# Neural-network predictions for materials that may not exist

an ML model of a learned potential predicts that amorphous Si84Ta10Mg6 oxynitride with 25% N has a mass density ρm of 3.11 g/cc. ML-DFT (r2SCAN) gives Sr2Ag2IrO6 (strontium silver iridium oxide) in C2/m, monoclinic an effective mass of electrons of 5.8 m0. ML-r2SCAN+rVV10 gives boron subarsenide (10-11) with a t-ZrO2(001) overlayer (remark: this method failed a lab check) a work of separation per unit area of 2.28 J m⁻². ML-HSE06 with spin–orbit coupling gives the ZnxMg1−xSe (x = 0.4375)/gallium arsenide interface on GaP(001) (remark: this method failed a lab check) a ΔEc (GaAs relative to Zn0.4375Mg0.5625Se) of 0.06 eV. ML-r2SCAN with HSE06 band edges gives the interface between VRh3 and diamond(110) (remark: this method failed a lab check) an n-SBH of 4.28 eV. an ML model of a dielectric-dependent hybrid with spin–orbit coupling gives the KxAg1−xNbO3 (x = 0.5)/lanthanum scandate interface on K0.5Ag0.5TaO3(001) (remark: this method failed a lab check) a ΔEv (K0.5Ag0.5NbO3 relative to LaScO3) of 0.35 eV. ML-r2SCAN+rVV10 with HSE06 band edges gives C2/m NbAs2(001) on Pm-3m BaSnO3(100) (remark: this method failed a lab check) an n-SBH of -0.61 eV. ML-DFT (r2SCAN) predicts that glassy Y–Al–Zr–Si–O (18.6 at.% Y, 9.5 at.% Al, 8 at.% Zr, 1.9 at.% Si and 62 at.% O) (remark: a learned potential made the glass) has a static relative permittivity εr of 16.6. ML-r2SCAN with HSE06's shift predicts that glassy Hf–Al–Mg–O–N (25.3 at.% Hf, 5.9 at.% Al, 5.5 at.% Mg, 60.2 at.% O and 3.2 at.% N) (remark: a learned potential made the glass; this method failed a lab check) has a predicted band gap energy by the Tauc method of 4.85 eV. ML-RPBE predicts that the (001) surface of Ge16Te8Pd2PtRh9 in P1 has a DFT-RPBE adsorption energy E_ads of H of -0.08 eV. ML-hybrid DFT (HSE06) predicts that Mn2W3O8 (manganese tungsten oxide) in P63mc, hexagonal has a high-frequency relative permittivity of 5.55. ML-HSE06+D3 predicts that ZnPtSe2 (zinc platinum selenide) in I-42d, tetragonal has a ΔEf of -0.41 eV atom⁻¹. ML-r2SCAN+rVV10 predicts that a neutral As vacancy in Sr3As4 in Fdd2 (As-rich) has a defect formation energy of 1.62 eV. ML-r2SCAN+rVV10 gives Be3GaS4 (beryllium gallium sulfide) in R3m, rhombohedral a rigidity modulus of 50 GPa. ML-r2SCAN+U predicts that RhVO3 (rhodium vanadium oxide) in P-1, triclinic (300 K) has a monoisotopic lattice thermal conductivity of 19.2 W m⁻¹ K⁻¹. ML-r2SCAN+rVV10 predicts that SnF3(100) with a gallium(II) sulfide (0001) overlayer (remark: this method failed a lab check) has a work of separation per unit area of 0.16 J m⁻².